{"compound": "GdAlO₃(100) [Pnma] covered by PdCu₃(110) [Pm-3m], lattice match 3", "method": "ML-r²SCAN+rVV10", "remark": "this method failed a lab check", "ideal work of separation (W_sep) [J/m2]": 1.57}
{"compound": "Sr(10-10) [P6₃/mmc] covered by ZnO(0001)B [P6₃mc]", "method": "ML-r²SCAN+rVV10", "remark": "this method failed a lab check", "ideal work of separation (W_sep) [J/m2]": 2.56}
{"compound": "Pnma PrScO3(101) on I4/mmm Tb2O2Te(102), fit 2", "method": "ML-r²SCAN+rVV10", "remark": "this method failed a lab check", "ideal work of separation (W_sep) [J/m2]": 1.68}
{"compound": "Si₂N₂O(100) [Cmc2₁] covered by SrMg₂Bi₂(0001) [P-3m1]", "method": "ML-r²SCAN+rVV10", "remark": "this method failed a lab check", "ideal work of separation (W_sep) [J/m2]": 2.09}
{"compound": "Fm-3m Cu(100) on F-43m GaSb(110)", "method": "ML-r²SCAN+rVV10", "remark": "this method failed a lab check", "ideal work of separation (W_sep) [J/m2]": 1.73}
{"compound": "ScGe(010) [Cmcm] covered by NbN(100) [Fm-3m], lattice match 3", "method": "ML-r²SCAN+rVV10", "remark": "this method failed a lab check", "ideal work of separation (W_sep) [J/m2]": 1.79}
{"compound": "TiO₂(112) [I4₁/amd] covered by Zr₃Te(110) [I-4]", "method": "ML-r²SCAN+rVV10", "remark": "this method failed a lab check", "ideal work of separation (W_sep) [J/m2]": 2.90}
{"compound": "GaSb(100) [F-43m] covered by ThP(100) [Fm-3m]", "method": "ML-r²SCAN+rVV10", "remark": "this method failed a lab check", "ideal work of separation (W_sep) [J/m2]": 1.31}
{"compound": "Mg₂NF(101) [I4₁/amd] covered by PdCoO₂(0001) [R-3m]", "method": "ML-r²SCAN+rVV10", "remark": "this method failed a lab check", "ideal work of separation (W_sep) [J/m2]": 2.29}
{"compound": "R-3m MgCN2(11-20) on F-43m InP(100)", "method": "ML-r²SCAN+rVV10", "remark": "this method failed a lab check", "ideal work of separation (W_sep) [J/m2]": 0.64}
{"compound": "Fm-3m VN(100) on P63/mmc SrCuAs(10-12)", "method": "ML-r²SCAN+rVV10", "remark": "this method failed a lab check", "ideal work of separation (W_sep) [J/m2]": 1.14}
{"compound": "Cu₂O(111) [Pn-3m] covered by BaSiN₂(010) [Cmce]", "method": "ML-r²SCAN+rVV10", "remark": "this method failed a lab check", "ideal work of separation (W_sep) [J/m2]": 0.96}
{"compound": "Ba₂ZrO₄(001) [I4/mmm] covered by ZnTe(110) [F-43m]", "method": "ML-r²SCAN+rVV10", "remark": "this method failed a lab check", "ideal work of separation (W_sep) [J/m2]": 0.44}
{"compound": "TiS₃(001) [P2₁/m] covered by ZnSiO₃(100) [C2/c]", "method": "ML-r²SCAN+rVV10", "remark": "this method failed a lab check", "ideal work of separation (W_sep) [J/m2]": 0.48}
{"compound": "Fm-3m LaMg3(110) on P2/c YTaO4(001)", "method": "ML-r²SCAN+rVV10", "remark": "this method failed a lab check", "ideal work of separation (W_sep) [J/m2]": 1.31}
{"compound": "Fm-3m CoSi2(111) on I4/mmm Ca4P2O(001)", "method": "ML-r²SCAN+rVV10", "remark": "this method failed a lab check", "ideal work of separation (W_sep) [J/m2]": 1.20}